double-layer TaTe4I
functional: ML-r²SCAN+rVV10
remark: this method failed a lab check
W_sep: 0.289 J m⁻²

film of Pd5B2 on ZnS (001)
functional: ML-r²SCAN with HSE06 band edges
remark: this method failed a lab check
n-type Schottky barrier height: 1.48 eV

Ca6SnO8 (Fm-3m), Co on Sn's site, in the growth that favours it most
functional: ML-r²SCAN with HSE06 band edges
remark: further charges may be stable
midgap formation energy: 0.76 eV

Ba3Ca3Re2O10 (P4/mbm)
functional: ML-r²SCAN
effective mass of a hole (m*h): 3.23 m0

TiB on ZnTe(110)
functional: ML-r²SCAN
specific interface energy γi: 1.44 J m⁻²

Pd8Si2Bi (R3m)
functional: ML-r²SCAN
bulk resistivity at room temperature: 19.6 μΩ cm

ZnInGaTeS3 (P2/m)
functional: ML-r²SCAN+rVV10
average LTC at 300 K excluding isotope scattering, from r2SCAN Boltzmann transport calculations: 5.4 W/(m·K)

tetragonal NbAs (101) on a trigonal CaZn2P2 (0001) substrate
functional: ML-r²SCAN+rVV10
remark: this method failed a lab check
ideal work of separation: 1.46 J m⁻²